Estimates for ideal, clean interfaces

According to ML-estimated r2SCAN+rVV10, Fm-3m TiN(100) on Fddd Ag2SeO4(001) (remark: this method failed a lab check: work of separation) has an ideal work of separation of 1.49 J m-2.
At the ML-estimated r2SCAN+rVV10 level, cubic PtAl(100) grown on cubic RuSi(100) (remark: this method failed a lab check: work of separation) shows an ideal work of separation of 3.53 J m-2.